crystal, space group, theory, elastic stiffness C13 [GPa]
ScZr4Zn, P4/mmm, ML-r²SCAN, 75
C10H8F3AsO, P-1, ML-r2SCAN+rVV10, 8